Surrogate-model predictions

Interstitial Be with Al substituting for Ca as its nearest neighbour in fluorite CaF2 was studied in surrogate HSE06, where its binding energy (attraction positive) for Al_Ca(+1) + Be_i(0) → Al_Ca–Be_i(+1) equals 1.44 eV.
Diffusion of interstitial vanadium in ZnTe (q = +2) was studied in ML-r²SCAN, where its migration barrier equals 1.27 eV.
Within ML-r2SCAN, nitrogen migration by the vacancy mechanism in ZrO2 in P42/nmc (tetragonal, on O's site, paired with a vacancy of O, charge +1) is found to have a hopping barrier for long-range diffusion of 1.13 eV.
Ti on Ga's site next to interstitial Cu in wurtzite GaN in P63mc was studied in estimated HSE06, where its equilibrium binding energy at the conduction band's bottom equals 0.8 eV.
Within ML-predicted HSE06, a nearest-neighbor pair of an extra, interstitial chlorine atom and a palladium atom occupying a silicon site in silicon is found to have a neutral-state association energy of 1.47 eV.
The Co_i-Li_i complex in monoclinic HfO2 was studied in ML-predicted HSE06, where its binding energy (positive if they attract) (Co_i(+1) + Li_i(+1) → Co_i–Li_i(+2)) equals -0.07 eV.
Ni at an interstitial site as a nearest neighbour of La substituting for Cd in zinc-blende CdTe was studied in ML-estimated HSE06 (remark: shallow levels aren't counted), where its transition level above valence band (+3/+2) equals 0.09 eV.
Within surrogate HSE06, interstitial Br diffusion in BAs in F-43m (zinc-blende, charge -1) is found to have a diffusion barrier of 1.79 eV.
The nearest-neighbour pair of substitutional B on the Si site and Cu at an interstitial site in α-quartz SiO2 was studied in surrogate HSE06 (remark: shallow levels aren't counted), where its 0/-2 level, VBM-referenced equals 6.86 eV.
Within ML-predicted HSE06, the 1NN complex of the Te-on-O substitution with the Ga_O substitutional defect in InGaZnO4 in P2/m (an ordered alloy) is found to have an energy lowering upon pairing, Ga_O(0) + Te_O(0) → Ga_O–Te_O(0) of 0.92 eV.
An extra F atom between lattice sites immediately neighbouring a single O interstitial in α-Al2O3 was studied in ML-estimated HSE06, where its neutral-state association energy equals 0.76 eV.
Within ML-r2SCAN, interstitially diffusing Bi in charge state +5 in YF3 in Pnma (orthorhombic) is found to have a hopping barrier for long-range diffusion of 2.49 eV.